Estimates, from a fitted model

Columns: ML-estimated stiffness coefficient C11 [gigapascals]; ML-estimated Young's modulus E [GPa]; ML-estimated shear modulus [GPa]
Fe1.21Ni2.79 = 243 209 80
cubic Ti$_{1.1}$Ni$_{0.9}$ (Pm-3m) = 210 147 53
Sr$_{3}$Be$_{2}$Cl$_{3}$F$_{7}$ = 97 67 27
Eu$_{3}$Ga$_{2}$CoO$_{9}$ = 254 180 68
Tm$_{2}$Au$_{5}$F$_{21}$ = 56 31.6 12
CuSr(CO3)2 = 127 75 29
Cu$_{4.95}$Ir$_{0.05}$Lu = 168 130 47
Rb$_{0.8}$W$_{0.2}$ = 8.3 4.99 2.0
NaFeBr3 = 32.2 20.6 7.9
Sr$_{2}$CaMgSi$_{2}$O$_{8}$ = 186 156 64
CsZnF$_{3}$ = 81 58 23
Al$_{0.12}$Cr$_{0.68}$Co$_{6.32}$W$_{0.88}$ = 313 290 110
GdB$_{2}$Co$_{2}$C = 309 232 90
Si$_{3}$O$_{5}$ = 116 77 32
K2SnF6 = 53 34.3 14
Tb$_{2}$Zr$_{2}$O$_{7}$ = 311 231 90
FeTiMo = 323 225 80
Pb0.93Ba0.07O = 72 42.6 17
Co2NdPO2 = 265 182 73
AgScSe$_{2}$ = 104 63 24
AlOs$_{3}$ = 467 332 130
CaMg$_{0.4}$Nb$_{0.6}$O$_{3}$ = 257 210 80
ordered Al$_{0.8}$In$_{0.2}$As = 113 97 39
Yb0.5Gd0.5TlSe2 = 71 54 21
cubic Li$_{2}$InSi (F-43m) = 73 64 26
Ba(HS)2 = 34.2 26.3 10
CuF = 76 37.5 14
cubic RhNbV (Im-3m) = 314 209 75
F$_{2}$ = 6.3 8.9 3.5
Be$_{0.2}$Co$_{0.8}$O = 275 172 66
Al0.97Fe0.03F3 = 103 122 58
CoAlSi = 259 214 80